Formula & Space group & Case & Method & Remark & Result \\
\hline
C$_{8}$H$_{15}$NO$_{6}$ & P1 & H self-interstitial (H$_\text{i}$) & ML-HSE06 & further charges may be stable & transition level above valence band (+1/0) 3.29 eV \\
BaLaAl$_{4}$Au$_{11}$ & Pc & - & ML-r2SCAN & - & bulk modulus 99 GPa \\
Zr4NbOs & C2/m & - & ML-r2SCAN & - & shear modulus 49 GPa \\
Cr$_{2}$AlC(10$\bar{1}$0) [P6$_{3}$/mmc]/ZrSe$_{2}$(0001) [P$\bar{3}$m1] interface & - & - & ML-r²SCAN+rVV10 & this method failed a lab check & work of separation 0.67 J/m² \\
Li$_{2}$MoSe$_{4}$ & I$\bar{4}$ & - & ML-r²SCAN+rVV10 & - & formation energy -0.77 eV/atom \\
Li$_{2}$MgCl$_{4}$ & R3m & - & ML-r2SCAN & - & electronic permittivity by r2SCAN 2.69 \\
Pb(001) on HfSiO$_{4}$(100) (zircon structure) & - & - & ML-r²SCAN+rVV10 with HSE06 band edges & - & electron barrier 2.29 eV \\
crystalline Ta$_{3}$WN$_{4}$/a-HfSiO$_{4}$ & - & - & ML-r2SCAN & a learned potential made the glass & unrelaxed work of separation 0.72 J/m² \\
a-HoO$_{1.29}$N$_{0.14}$/4H-SiC & - & - & ML-r²SCAN with hybrid band edges & a learned potential made the glass; this method failed a lab check; 4f levels left out & electron barrier -0.16 eV \\
Au$_{2}$AgGa & Pnma & - & ML-r2SCAN & - & estimated band gap 0.00 eV \\
Hg0.25Zn0.75Se/Cd0.0625Mg0.9375Se on ZnSe(001) & - & - & ML-HSE06 + spin-orbit coupling & this method failed a lab check & hole barrier from the first layer into the second 0.92 eV \\
amorphous SiO2/HfO2 with an oxide layer of 75% Sr and 25% Be & - & - & ML-r2SCAN & a learned potential made the glass; this method failed a lab check; the HfO2 is largely crystalline & threshold shift -0.956 V \\